Output of a DFT surrogate for possibly hypothetical materials (not first-principles results)

Compound; Space group; Case; Method; Remark; Result
Zr8C4N3; C2/m, monoclinic; -; ML-r2SCAN+rVV10; -; estimated energy band gap 0.00 eV
Sn3Y4S; Cmmm, orthorhombic; -; ML-DFT-PBEsol; -; electron-phonon resistivity at 300 K 35.7 μΩ cm
Ca3As4 (101) surface; Fdd2, orthorhombic; -; ML-DFT-r2SCAN; -; surface energy σ 0.63 J m-2
Cd(10-10)/single-layer ZrS3 contact; -; -; ML-r2SCAN+rVV10; -; rigid work of separation 0.40 J m-2
Pt3Sn(111)/HfO2(100) (polar orthorhombic hafnia structure); -; -; ML-r2SCAN+rVV10 with HSE06 band edges; -; φBn 2.35 eV
YSe/4H-SiC(000-1) interface; -; -; ML-DFT-r2SCAN; -; interfacial energy σ 1.45 J m-2
Zr6RhGe2; P-62m, hexagonal; -; ML-DFT-r2SCAN; -; ħω_p 3.40 eV
Ca2SO6H2; Cm, monoclinic; H monovacancy (V_H); ML-DFT-HSE06; further charges may be stable; (−1/0) acceptor level above the valence band 2.05 eV
tetragonal BaTe2(101)/tetragonal PbTiO3(100) heterostructure; -; -; ML-r2SCAN+rVV10 with HSE06 band edges; -; hole barrier from BaTe2 into PbTiO3 2.19 eV
Al2Pt9Ni; P4/mmm, tetragonal; -; ML-DFT-r2SCAN; -; ħω_p 4.03 eV
amorphous Ag71Al29 oxynitride with 48% N; -; -; ML-DFT-r2SCAN; a learned potential made the glass; εs 15.9
Hg3Ga2In3AlSe12; P1, triclinic; -; ML-DFT-HSE06; -; ε_inf 7.00